Calculated results with some random noise added

According to approximate HSE06, N substituting for O next to one Sc atom in place of a host Hf atom in baddeleyite-type HfO2 (remark: the host may rearrange around N_O(+3)) has a binding energy of the complex formed via N_O(+3) + Sc_Hf(-1) → N_O–Sc_Hf(+2) of 1.54 eV. According to approximate HSE06, a complex of gallium on the aluminum site and yttrium substituting for aluminum in wurtzite AlN has a binding energy (positive if they attract) (between neutral defects) of 0.12 eV. According to approximate HSE06, the V_In defect immediately neighbouring the O vacancy in bixbyite In2O3 has an energy gain upon v_In(-3) + v_O(+2) → v_In–v_O(-1) of 3.17 eV.